Estimates, from a fitted model

Columns: ML-estimated band gap [eV]; ML-estimated isotropic shear modulus [GPa]; ML-estimated enthalpy of formation ΔH_f [eV/atom]
RbGeNO5 [Pna21], 4.28 23.8 -1.2
CsSn2Br4Cl, 3.38 7.7 -1.2
Tm8Sb2S15, 1.90 31.0 -1.9
Ni(HS)2, 1.75 19.1 -0.33
Rb10Cu4Ge4O17, 2.48 17.6 -1.7
BiOBr0.96I0.04, 2.51 22.1 -1.2
Pd3PO4F3, 2.20 25.4 -1.6
RbInO2, 3.63 48.6 -1.8
In0.07Ga0.93P, 2.24 52 -0.50
Fe2Si0.25Ge0.75Se4, 0.75 21.0 -0.42
Ca3.49Dy0.51Bi3, 0.33 23.4 -1.0
P0.02As0.98IS [P21/c], 2.06 8.9 -0.18
GdAl3Ga4O12 [R32], 5.93 98 -2.9
BaNaGdS3, 3.47 26.8 -2.2
Ag2Rh3SbO8, 1.57 40.9 -1.0
SmP3WSe3O9, 2.10 21.2 -2.1
CaAlCl4 [P-42c], 5.63 8.5 -2.2
LiN0.98As0.02, 2.45 36.0 -0.35
Cl2PdO4 [Fd-3m], 2.20 10.7 -0.18
Mn0.18Al0.82N, 4.26 101 -1.4
Zr0.6Fe0.17Sn0.4Se2, 0.70 20.4 -1.0
La4SbAlS9, 2.30 26.9 -1.9
K3NdSb2, 0.91 11.9 -0.76
Ba0.8Sr0.2Na2Si2O6 [P2_1], 5.84 33.8 -3.0